## C$_6$H$_{16}$O$_4$SSn (space group P$\bar{1}$)
ML-r²SCAN+rVV10 results
E$_f$: -0.4 eV/atom

## CaZnO$_2$ (space group Pna2$_1$), $\mathrm{Li_{Ca}}$ center
ML-r²SCAN with HSE06 band edges results
remark: further charges may be stable
acceptor ionization energy (0/−1): 1.1 eV